Cl replacing O in ScSiAgO$_4$ (P6$_3$/mmc) was studied in ML-HSE06 (remark: further charges may be stable), where its ε(0/+) − E$_v$ equals 3.35 eV. TaO$_2$At (Cmcm) was studied in ML-r²SCAN+rVV10, where its estimated energy gap equals 0.46 eV. Sn in Ti at 550 K was studied in ML-r2SCAN, where its Gibbs free energy of grain boundary segregation equals -0.23 eV. Within ML-r²SCAN+rVV10, the (201) surface of Zr6ReAu (Pm-3) is found to have a work function φ of 3.77 eV. Within ML-r2SCAN, Zr$_4$C$_3$S (R$\bar{3}$m) is found to have an estimated energy gap of 0.00 eV. F replacing Se in HfSe$_3$ (P2$_1$/m) (in the growth limit that most favours this defect) was studied in ML-r²SCAN+rVV10 with HSE06 band edges (remark: further charges may be stable), where its defect formation energy E^f for a mid-gap Fermi level equals 1.38 eV. Pm-3m PrCd(111) on Pnma MoO3(100) was studied in ML-r²SCAN+rVV10 with HSE06 band edges (remark: this method failed a lab check; 4f levels left out), where its φ$_{Bn}$ equals 0.14 eV. LaTiRh$_2$Al (I$\bar{4}$m2) was studied in ML-r2SCAN, where its estimated energy gap equals 0.00 eV.